Surrogate-model predictions

Task: estimate the ML-r2SCAN result for CrMoRh2 (Pmm2).
Answer: predicted band gap Eg 0.00 eV

Task: estimate the ML-r2SCAN+rVV10 with HSE06 band edges result for ML α-In₂Se₃ (tetrahedral In down)/Td-MoTe₂ (remark: this method failed a lab check).
Answer: φBn 0.81 eV

Q: What does ML-HSE06 give for NiV₂F₁₂ (P-1)?
A: The predicted band gap Eg is 3.66 eV.

Q: What does ML-r2SCAN give for GaZrF₇ (P2₁/c)?
A: The formation energy is -3.52 eV/atom.